Approximate values from a learned model for materials that may not exist (not first-principles results).

Q: What does ML-r²SCAN give for the (0001) surface of La3Cd2Ga4Si2 in P-3m1?
A: The workfunction is 3.77 eV.

Task: estimate the ML-GGA-PBEsol result for Sc2IrCd in Pmmm.
Answer: B$_{0}$ 107 GPa

Task: estimate the ML-HSE result for Cd$_{4}$Be$_{2}$I$_{3}$N$_{3}$ in P-1, no. 2.
Answer: ε$_{∞}$ 5.16

Q: What does ML-r²SCAN give for MnBaO$_{2}$Se in Cmcm, no. 63 (absolute temperature 300 K)?
A: The lattice thermal conductivity κ$_{pure}$ of isotopically pure material is 8.2 W/m·K.